| Crystal | Space group | System | Method | Remark | Result |
|---|---|---|---|---|---|
| Na$_{4}$Ga$_{3}$Hf$_{3}$O$_{12}$Br | P$\bar{4}$3n, No. 218 | - | ML-r²SCAN | - | electronic contribution to the dielectric constant 2.75 |
| BaCe2NiS5 | I4/mcm | - | ML-r²SCAN | - | electron band mass 6.5 mₑ |
| inverse weberite MnGaF$_{5}$·2H$_{2}$O | - | - | ML-r2SCAN+U | - | m$_{h}$* 16.5 mₑ |
| GaN–Sc$_{0.7}$Zr$_{0.3}$O$_{1.65}$ interface | - | - | ML-r2SCAN with hybrid band edges | a learned potential made the glass; this method failed a lab check | ΔE$_{c}$ (insulator relative to the semiconductor) 1.60 eV |
| Li$_{2}$MoTe$_{3}$ | Pc, No. 7 | - | ML-r²SCAN | - | electron band mass 1.44 mₑ |
| LaCoCrO$_{6}$ | P312, No. 149 | - | ML-r2SCAN+U | without LO-TO splitting | highest Γ-point phonon frequency 730 cm-1 |
| K3Co2Cl8 | I4/m | - | ML-r2SCAN+U | - | ΔH$_{f}$ -1.50 eV atom⁻¹ |
| Ca$_{2}$ZnN$_{2}$ | I4/mmm, No. 139 | P$_\text{N}$ | ML-HSE | further charges may be stable | E(0/+) - E$_{VBM}$ 0.20 eV |
| RbPtCu3 | Cmcm | - | ML-r²SCAN | - | plasma frequency 3.97 eV |
| GaSnO$_{3}$ | P$\bar{3}$1m, No. 162 | at 300 K | ML-r2SCAN+rVV10 | - | lattice contribution to thermal conductivity in the isotopically pure limit 18.7 W/(m K) |
| SrZr(BO$_{3}$)$_{2}$ | R$\bar{3}$, No. 148 | - | ML-r2SCAN, quasi-harmonic to first order | - | mean linear thermal expansion coefficient at 300 K from r2SCAN 4.9 ×10⁻⁶ K⁻¹ |
| (001) Ba$_{3}$P$_{14}$ surface | P2$_{1}$/c, No. 14 | - | ML-r²SCAN | - | ionization energy 4.79 eV |